Estimated by a model fitted to DFT

monoclinic HfO2, Sr at a Hf site next to interstitial Co by surrogate HSE06 → equilibrium binding energy at the host's own trapped hole's level -0.3 eV
4H-SiC (P63mc), nearest-neighbour configuration of the Bi-on-C substitution and Cl on the C sublattice by estimated HSE06 → pair binding energy (Bi_C(-1) + Cl_C(0) → Bi_C–Cl_C(-1)) 0.61 eV
corundum (Al2O3), first-neighbour pair formed by the Ca_Al substitutional defect and Hf on the Al sublattice by estimated HSE06 → binding energy (positive if they attract) (Ca_Al(-1) + Hf_Al(0) → Ca_Al–Hf_Al(-1)) 0.3 eV
wurtzite GaN (P63mc), As at a site normally held by N and W on the Ga sublattice side by side by surrogate HSE06 → complex binding energy, As_N(0) + W_Ga(+2) → As_N–W_Ga(+2) 0.43 eV
Hf0.5Zr0.5O2 in hafnia's polar orthorhombic form, with Hf and Zr in alternate (001) planes, Cd on Zr's site next to Ti on Hf's site by ML-predicted HSE06 → binding energy of the complex formed via Cd_Zr(-2) + Ti_Hf(0) → Cd_Zr–Ti_Hf(-2) 0.28 eV
crystalline InGaZnO4, with Ga and Zn ordered in rows, Li on the Ga sublattice in the first coordination shell of La occupying one In site by ML-HSE06 → neutral-state association energy 0.31 eV
monoclinic ZrO2 (P21/c), complex of a N atom occupying an O site and Sn on the Zr site by surrogate HSE06 → binding energy for all-neutral constituents 0.37 eV
cubic diamond (C), Al on C's site next to interstitial Na by ML-HSE06 → complex binding energy with E_F at the valence band's top 0.73 eV